A fitted model's guesses (not calculations):

Crystal & Functional & Remark & Elastic modulus [GPa] \\
\hline
a-Ti0.4C0.2H0.4 (mass density 1.970 g cm⁻³) & ML-r2SCAN+rVV10 & a learned potential made the glass & 147 \\
a-Zr0.57Si0.37Ti0.06O2 & ML-r2SCAN+rVV10 & a learned potential made the glass & 102 \\